Estimates, from a fitted model

Columns: ML-estimated electronic dielectric constant; ML-estimated incompressibility [GPa]
Al0.41In0.0291Co0.0009Ga0.56As 10 74
Cs2Fe3Se4 5.8 21.6
Br3Tl 4.9 12.7
Cs0.08Li0.92Br 3.0 23.2
Na6.8Li0.2Al3O8 2.4 67
trigonal Nd1.5La0.5O3 (P-3m1) 4.3 130
Sb2Te2.18Se0.82 42 41.2
KNbO5Si 3.5 82
TlLaS2 6.5 39.9
AlNa3P4Sr3 6.3 42.7
GaP0.95Ge0.05 9 86
Cl5K3Mg 2.4 21.3
BaDyO3 4.0 115
CuBr0.9Cl0.1 4.2 37.6
ZrBr4 3.8 10.6
Ta4O5 16 254
AsLaNiO10Tl6 5.0 54
SbCl4.75I0.25 3.5 8.3
BiFe3O6 5.5 107
Ca3MgNb2O9 4.2 144
ErAlO3 (R3c) 3.7 211
trigonal CeK2P2 (P-3m1) 6.9 32.2
Bi2Ge2S4Se 13 41.0
Bi0.4Y0.6VO4 4.7 122
ordered Cs5Sm3Br13.5Cl0.5 3.1 14.4
ClNSn 4.6 40.2
Al0.78In0.22N 4.5 183
NiGeO3 3.9 203
As2BaF12 1.9 18.0
cubic Hf0.89Y0.11O1.9 (Fm-3m) 4.5 198
Cs1.53Rb0.47 3.7 2.17
CsF3Zn 2.2 43.3